Cu3SbS4 (P-43m, No. 215)
functional: ML-r2SCAN+rVV10
N(EF): 0.24 per eV per atom

Rb3As2 (rubidium arsenide) (Fdd2, No. 43)
functional: ML-r2SCAN
N(EF): 0.47 per eV per atom

La6YIn3Co3Ge12Pd13 (P1, No. 1)
functional: ML-r2SCAN
N(EF): 0.42 per eV per atom

Sr2MgReO6 (strontium magnesium rhenium oxide) (C2/m, No. 12)
functional: ML-r2SCAN
N(EF): 0.32 per eV per atom

Ba9Sr6Ni3B2 (barium strontium nickel boride) (P4/mmm, No. 123)
functional: ML-r2SCAN
N(EF): 0.7 per eV per atom

intermetallic Ca2Cu6Ag5Pd31 (P4mm, No. 99)
functional: ML-r2SCAN
N(EF): 0.9 per eV per atom

Sb4NiZn2 (R-3m, No. 166)
functional: ML-r2SCAN
N(EF): 0.43 per eV per atom

La6In5Ge (lanthanum indium germanide) (Cmmm, No. 65)
functional: ML-r2SCAN
N(EF): 0.55 per eV per atom

Ce6Nb4Cr2Cd3Pd6 (P-3m1, No. 164)
functional: ML-r2SCAN
N(EF): 0.9 per eV per atom

intermetallic Co2AuIn (Fm-3m, No. 225)
functional: ML-r2SCAN
N(EF): 0.49 per eV per atom

ZrFe2Se4 (zirconium iron selenide) (C2/m, No. 12)
functional: ML-r2SCAN
N(EF): 0.24 per eV per atom

La6Fe6Ni9As12Au7 (P4/mmm, No. 123)
functional: ML-r2SCAN
N(EF): 0.44 per eV per atom